# Predictions of a model fitted to DFT for materials that may not exist (not first-principles results)

Formula & Space group & System & Functional & Remark & Ionization energy [eV] \\
\hline
(101̄)-oriented YSm₃O₆ surface & C2/m & from the bulk band edges & ML-r²SCAN+U & 4f levels left out & 5.36 \\
(110)-oriented Ac₂CdS₄ surface & P222₁ & from the bulk band edges & ML-r²SCAN+rVV10 & - & 5.84 \\
(021)-oriented CsScMgTe₃ surface & Cmcm & from the bulk band edges & ML-HSE06 hybrid DFT & - & 4.57 \\
(001)-oriented Re₃AgAu₂O₁₂ surface & P1̄ & from the bulk band edges & ML-HSE06 hybrid DFT & - & 7.34 \\